# Values estimated by a neural network for real and hypothetical materials (not first-principles results)

| Crystal | Symmetry | Functional | Result |
|---|---|---|---|
| La9Ga6Ir4Rh2 | Cm | ML-DFT-r2SCAN | elastic constant (C13) 54 GPa |
| LaZn4Si3 | P4/mmm | ML-DFT-r2SCAN | absorption of a small sphere in water (400 to 700 nm) 11.0 μm²/μm³ |